Estimates, from a fitted model

Columns: ML-estimated electrical resistivity [μΩ·cm]; ML-estimated nanoindentation hardness [GPa]
Al2W3C, 166 11.9
SrGa3Pd, 29.3 4.04
CeOsO2, 127 8.1
Hf2CuC, 48.7 7.7
PBi3, 125 0.57
Be3Tl2, 43.2 3.62
La0.71Lu0.29As, 236 4.23
GdNbIn, 91 2.96
NY3, 96 3.25
CeSn5Rh, 56 2.79
Sc2TeO, 103 5.3
TiGa12, 35.5 2.80
Yb0.03Nb2.97Ge, 89 7.8
Ca5CoSi3, 110 3.99
Co2Mo, 56 8.6
SiAg2, 21.7 2.69
GdPt3C, 131 5.1
LiB6 (lithium hexaboride), 19.9 27.8
Ce2.1Ho0.9InO0.87, 66 3.19
HoB2Si2 (P4/mbm), 26.4 8.0
NbGeAs, 313 5.4
SiScPd2, 80 5.3
tetragonal SrFe2As1.2P0.8 (I4/mmm), 219 4.47
tetragonal PrB2Rh2N (I4/mmm), 82 11.5